# Values estimated by a neural network for known or invented materials

TaAs₂(20-1) (C2/m) on top of WC(10-11) (P-6m2)
functional: ML-r2SCAN+rVV10
minimum atom–atom distance between film and substrate: 2.3 Å

ZrHfC₄O₁₂ in I-4
functional: ML-r2SCAN meta-GGA
maximum phonon wavenumber: 1730 cm-1

SrMg2PtGe in I4mm
functional: ML-r2SCAN meta-GGA
resistivity–mean free path product along the best axis: 13 ×10⁻¹⁶ Ω m²

AlInP₂ in R3m, P_In
functional: ML-HSE06 hybrid DFT
remark: further charges may be stable
E_CBM - E(0/+): 0.9 eV

MoSe₂(0001) (P6₃/mmc)/CsS(101) (Immm) heterojunction
functional: ML-r2SCAN+rVV10 with HSE06 band edges
CBO (MoSe₂ − CsS): -1.9 eV

CuPt₃ in R-3m
functional: ML-r2SCAN meta-GGA
spectral reflectance R(λ) at 550 nm: 71 %

Sc₄TiS₈ in P6₃/mmc
functional: ML-r2SCAN meta-GGA
Debye temperature (Θ_D): 415 K

Ra₂IClF₂ in P4mm
functional: ML-r2SCAN shifted to the HSE06 gap + SOC
V_d: 39